A fitted model's guesses for materials that may not exist.

When triclinic Ba2Ti4InMoO11 [P-1] is calculated with ML-r²SCAN+U, the distance to the next valence band of its spin is 0.244 eV. We ran ML-r2SCAN meta-GGA on monoclinic ZrNbGaC [C2/m] and found that its states at Fermi level with spin-orbit coupling is 0.330 per eV per atom.